Machine-learning estimates for possibly hypothetical materials (not calculations).

trigonal NPrRu3 in P-31m, trigonal; ML-r2SCAN; DOS at the Fermi level 0.501 per eV per atom
triclinic Hf14MnO32Zr in P1, triclinic; ML-r2SCAN shifted to the HSE06 gap; n(0) 2.12
monoclinic CoTaTe2 in P21/c, monoclinic; ML-r2SCAN+rVV10; magnitude of the spin polarisation P at the Fermi energy 0.3 %
interface between Cu(001) and VN(001); ML-r2SCAN+rVV10 (remark: this method failed a lab check); adhesion energy Wad (capped at twice the metal's surface energy) 1.92 J m-2
MgSeSO5 in P42/mmc; ML-r2SCAN, of the electrons alone, at long wavelengths; optical refractive index 1.69
monoclinic Ag3AlGe2Si6Y4 in Cm, monoclinic; ML-r2SCAN; Debye temperature from the mean phonon frequency 362 K
BaNiCoSb2 in I-4m2; ML-r2SCAN; localized surface plasmon resonance quality factor −ε1/ε2 at 633 nm 0.16
cubic Mg4N2O in Fd-3m, cubic; ML-HSE06; optical refractive index 2.04
trigonal AsB2Sb in P-3c1, trigonal; ML-HSE06; electronic polarizability 10.6 Å³ per formula unit
Ni2Pd(BO3)2 in R-3; ML-r2SCAN+U+rVV10; ΔE to next CB (same spin) 0.04 eV
orthorhombic CuRhTh3 in Cmcm, orthorhombic; ML-r2SCAN; 450 nm reflectance 60.6 %
orthorhombic Ce3NSi in Pnma, orthorhombic; ML-r2SCAN+rVV10; longitudinal elastic wave velocity (vl) 4.17 km s⁻¹